Compound	Space group	Case	Method	Remark	Transition level above valence band (+1/0) [eV]
Fr2NiP2	Cmcm	vanadium substitutional on Ni	ML-DD-RSH-CAM	further charges may be stable	1.30
HfTiO4	P-1	Co substitutional on Ti	ML-r²SCAN with HSE06 band edges	further charges may be stable	1.08
MgZn7O8	P3m1	F on O's site	ML-r²SCAN with HSE06 band edges	further charges may be stable	2.78
Ra2ScNbO6	Fm-3m	C substitutional on O	ML-HSE06	further charges may be stable	2.68
Ba5SrO6	C2/m	Ni substitutional on Sr	ML-HSE06	further charges may be stable	0.51
BaYCuO3	C2/c	Cu self-interstitial	ML-r²SCAN with HSE06 band edges	further charges may be stable	2.62
Li3Zn2SbO6	C2/m	F substitutional on O	ML-DD-RSH-CAM	further charges may be stable	5.57
formicaite (C2H2CaO4)	-	O self-interstitial	ML-r²SCAN with HSE06 band edges	further charges may be stable	0.99
Li3SbO3	I-43m	Si substitutional on Sb	ML-r²SCAN with HSE06 band edges	further charges may be stable	1.81
BaCaP20	Cmcm	Ba self-interstitial	ML-r²SCAN+rVV10 with HSE06 band edges	further charges may be stable	1.64
NaBa2ReN4	P21/m	Ba on the Na site	ML-HSE06	further charges may be stable	2.91
BaSrGa4O8	Imm2	Sr on Ga's site	ML-r²SCAN with HSE06 band edges	further charges may be stable	1.11
MgSnAsP	I212121	Ge on Mg's site	ML-r²SCAN+rVV10 with HSE06 band edges	further charges may be stable	1.21
Al2SbP	R3m	Sb vacancy	ML-r²SCAN+rVV10 with HSE06 band edges	further charges may be stable	0.52
LuGaO3	Pnma	O vacancy	ML-r²SCAN with HSE06 band edges	further charges may be stable	3.62
Ga2S3	P61	Si substitutional on Ga	ML-r²SCAN with HSE06 band edges	further charges may be stable	2.26